Predictions of a model fitted to DFT for real and hypothetical materials:

Q: What does ML-r²SCAN+rVV10 give for Cu(111) bonded to PbO(001) (litharge type) (remark: this method failed a lab check)?
A: The interfacial work of separation is 0.74 J m⁻².

Q: What does ML-r²SCAN+rVV10 give for Pb(001) on YAlO3(010) (orthorhombic perovskite structure) (remark: this method failed a lab check)?
A: The interfacial work of separation is 1.09 J m⁻².

Q: What does ML-r²SCAN+rVV10 give for Au(001) on V-ended V2AlC(0001) (211 MAX structure) (remark: this method failed a lab check)?
A: The interfacial work of separation is 4.33 J m⁻².

Task: estimate the ML-r²SCAN+rVV10 result for Cu(001) bonded to BaF<sub>2</sub>(110) (fluorite type) (remark: this method failed a lab check).
Answer: interfacial work of separation 0.42 J m⁻²